# Machine-learning estimates for possibly hypothetical materials (not calculations)

Ba3Ag3Ge2 (#166) / ML-DFT (r2SCAN) / shear modulus: 17 GPa
Fe2O(AsO4) (#14), (10-4) face / ML-RPBE / adsorption energy of N by RPBE: 1.8 eV